MgO8S2Sr [R-3], V_{S}^{0}, under sulfur-rich conditions by ML-r2SCAN meta-GGA => defect formation enthalpy ΔH_f 9.5 eV
Al6Ca5Ge10In4 (110) [Pc] by ML-r2SCAN meta-GGA => surface energy per unit area 0.8 J m-2
In8Lu3Zr [P21/c] by ML-r2SCAN meta-GGA => shear modulus 38 GPa
C2Hf3S (0001) [P63/mmc] by ML-RPBE => DFT (RPBE) adsorption energy for H* -1.1 eV